Neural-network predictions for possibly hypothetical materials

We ran ML-r2SCAN+rVV10 on orthorhombic CaSnO3(001)/orthorhombic BiInO3(100) and found that its interface dipole is -0.58 eV.

When LaAlSe2 [Cm, No. 8] is calculated with ML-r2SCAN+rVV10, the highest zone-center longitudinal optical phonon frequency is 360 1/cm.

We ran ML-r2SCAN+SOC on LaTiSbO6 [P2/m, No. 10] and found that its valence-band spin-splitting constant is 0.0000 eV Å.

We ran ML-r2SCAN on ReInO4 [I41/amd, No. 141] and found that its modulus of elasticity in tension is 70 GPa.